ML-r2SCAN+rVV10 predicts that the AlGa₃N₄ (010) (Cm) [wurtzite (11-20)]/Ag₂BaSnSe₄ (001) (I222) interface (remark: this method failed a lab check) has a work of separation W_sep of 0.75 J/m². ML-r2SCAN+rVV10 gives monolayer HfS2 on Ta2Se an unrelaxed work of separation W_sep of 0.38 J/m². ML-HSE06+SOC predicts that In₀.₂₅Al₀.₆₂₅Ga₀.₁₂₅N/In₀.₃₁₂₅Al₀.₆₈₇₅N (substrate: Al₀.₂₅Ga₀.₇₅N(0001)) (remark: this method failed a lab check) has a band offset CBM(In₀.₃₁₂₅Al₀.₆₈₇₅N) − CBM(In₀.₂₅Al₀.₆₂₅Ga₀.₁₂₅N) of -0.19 eV. ML-r2SCAN meta-GGA predicts that Nb2Tl3Zn in P63/mmc has an estimated E_gap of 0.00 eV. an ML model of the study of a defect (r2SCAN+rVV10, against HSE06's band edges) predicts that the Y interstitial in triclinic ordered Bi₂Se₂.₂₅S₀.₇₅ in P1̄ (remark: further charges may be stable) has a defect formation enthalpy at mid-gap E_F under the growth conditions most favourable to the defect of 0.50 eV. an ML model of a learned potential gives melt-quenched amorphous Si₀.₅₂Ti₀.₄₈O₂ a density of 2.90 g/cm³. ML-r2SCAN meta-GGA predicts that CaZnGe2O6 in C2/c has an elastic shear modulus of 50 GPa. ML-r2SCAN meta-GGA predicts that orthorhombic KBiWMoO₈ in Cmmm has a m_e* of 1.05 m0. ML-r2SCAN+rVV10 predicts that melt-quenched amorphous Te₅₁Ge₃₃Sb₁₆ (remark: a learned potential made the glass) has a ΔE_f of 0.06 eV/atom. ML-r2SCAN+rVV10 with HSE06 band edges gives R-3 Zn2SiO4(11-20) on P21/c As2S3(010) a band offset VBM(Zn₂SiO₄) − VBM(As₂S₃) of -2.05 eV. ML-r2SCAN+D3 gives melt-quenched amorphous As₅₃Se₁₈S₁₈Si₁₁ (remark: a learned potential made the glass) a formation energy E_f of -0.10 eV/atom. ML-r2SCAN+U predicts that monoclinic Na₃IrO₄ in P2/c has a heat of formation of -1.48 eV/atom.